Surrogate-model predictions

{"formula": "beta-silicon nitride", "case": "bromine substituting for nitrogen paired with lithium substituting for silicon", "xc": "ML-estimated HSE06", "remark": "shallow levels aren't counted", "acceptor level (-/0) above Ev [eV]": 2.13}
{"formula": "h-boron nitride", "case": "fluorine substituting for nitrogen paired with scandium substituting for boron", "xc": "estimated HSE06", "remark": "shallow levels aren't counted", "double donor level (+/2+) above Ev [eV]": 2.09}
{"formula": "corundum (alumina)", "case": "lanthanum substituting for aluminum paired with lithium substituting for aluminum", "xc": "surrogate HSE06", "pairing energy (La_{Al}⁰ + Li_{Al}⁺ → (La_{Al}–Li_{Al})⁺, positive means attraction) [eV]": 1.62}
{"formula": "zinc-blende AlAs", "sg": "F-43m", "case": "P on As's site next to interstitial Cr", "xc": "ML-HSE06", "pairing energy (P_{As}⁰ + Crᵢ⁰ → (P_{As}–Crᵢ)⁰, positive means attraction) [eV]": 0.24}
{"formula": "rock-salt titanium carbide", "case": "titanium-vacancy-assisted migration of titanium-site tantalum", "xc": "ML-estimated r2SCAN", "migration barrier [eV]": 5.47}
{"formula": "bixbyite In2O3", "sg": "Ia-3", "case": "C on O's site next to interstitial vanadium (V, which isn't a vacancy)", "xc": "surrogate HSE06", "remark": "shallow levels aren't counted", "transition level (7+/8+) above Ev [eV]": 0.83}
{"formula": "diamond-cubic Ge", "sg": "Fd-3m", "case": "O on Ge's site next to Ta on Ge's site", "xc": "estimated HSE06", "remark": "shallow levels aren't counted", "acceptor level (-/0) above Ev [eV]": 0.43}
{"formula": "4H-silicon carbide", "case": "carbon-vacancy-assisted migration of carbon-site magnesium, q=-2", "xc": "ML-estimated r2SCAN", "migration barrier [eV]": 4.44}
{"formula": "gallium arsenide", "case": "sodium substituting for gallium paired with sulfur substituting for arsenic", "xc": "ML-HSE06", "remark": "shallow levels aren't counted", "acceptor level (-/0) above Ev [eV]": 0.07}
{"formula": "alpha-quartz silica", "sg": "P3₂21", "case": "carbon substituting for oxygen paired with scandium substituting for silicon", "xc": "ML-estimated HSE06", "remark": "shallow levels aren't counted", "double acceptor level (2-/-) above Ev [eV]": 5.6}
{"formula": "gallium nitride", "case": "beryllium substituting for gallium paired with copper substituting for gallium", "xc": "ML-estimated HSE06", "remark": "shallow levels aren't counted", "triple acceptor level (3-/2-) above Ev [eV]": 2.38}
{"formula": "monoclinic IGZO", "sg": "P2/m", "case": "lithium substituting for indium paired with silicon substituting for gallium, alloy with ordered site occupancy", "xc": "ML-HSE06", "remark": "shallow levels aren't counted", "donor level (0/+) above Ev [eV]": 0.46}
{"formula": "magnesium oxide", "case": "carbon substituting for oxygen paired with an oxygen vacancy defect", "xc": "ML-HSE06", "remark": "shallow levels aren't counted", "acceptor level (-/0) above Ev [eV]": 4.25}
{"formula": "silicon", "case": "carbon hopping between interstitial positions, q=-2", "xc": "ML-HSE06", "migration barrier [eV]": 0.75}
{"formula": "baddeleyite (zirconia)", "case": "silver substituting for zirconium paired with copper substituting for zirconium", "xc": "ML-predicted HSE06", "pairing energy (Ag_{Zr}³⁻ + Cu_{Zr}²⁻ → (Ag_{Zr}–Cu_{Zr})⁵⁻, positive means attraction) [eV]": -0.46}
{"formula": "monoclinic hafnium oxide", "sg": "P2₁/c", "case": "scandium substituting for hafnium paired with a chromium interstitial", "xc": "ML-estimated HSE06", "pairing energy (Sc_{Hf}⁻ + Crᵢ⁰ → (Sc_{Hf}–Crᵢ)⁻, positive means attraction) [eV]": 0.25}
{"formula": "2H-tungsten diselenide", "sg": "P6₃/mmc", "case": "carbon substituting for selenium paired with a manganese interstitial", "xc": "estimated HSE06", "remark": "shallow levels aren't counted", "donor level (0/+) above Ev [eV]": 1.17}
{"formula": "rutile germanium dioxide", "case": "sodium substituting for germanium paired with zinc substituting for germanium", "xc": "estimated HSE06", "remark": "shallow levels aren't counted", "transition level (5-/4-) above Ev [eV]": 2.84}
{"formula": "α-tin monoxide", "case": "arsenic substituting for oxygen paired with phosphorus substituting for oxygen", "xc": "ML-HSE06", "pairing energy (As_{O}⁻ + P_{O}⁻ + 3 h⁺ → (As_{O}–P_{O})⁺, positive means attraction) [eV]": 0.99}
{"formula": "monoclinic gallium oxide", "case": "silicon substituting for gallium paired with a fluorine interstitial", "xc": "ML-estimated HSE06", "pairing energy (Si_{Ga}⁺ + Fᵢ⁰ → (Si_{Ga}–Fᵢ)⁺, positive means attraction) [eV]": -0.04}
{"formula": "indium phosphide", "case": "phosphorus vacancy defect paired with a lithium interstitial", "xc": "surrogate HSE06", "pairing energy (Vac_{P}⁺ + Liᵢ⁺ → (Vac_{P}–Liᵢ)²⁺, positive means attraction) [eV]": 0.06}
{"formula": "aluminum nitride", "case": "tantalum substituting for aluminum paired with a nitrogen vacancy defect", "xc": "estimated HSE06", "remark": "shallow levels aren't counted", "donor level (0/+) above Ev [eV]": 3.7}
{"formula": "ZnTe", "sg": "F-43m", "case": "Mo migration by the interstitial mechanism, zinc-blende, charge +1", "xc": "ML-r2SCAN", "migration barrier [eV]": 0.6}
{"formula": "diamond (carbon)", "case": "substitutional phosphorus paired with substitutional antimony", "xc": "estimated HSE06", "remark": "shallow levels aren't counted", "double donor level (+/2+) above Ev [eV]": 2.98}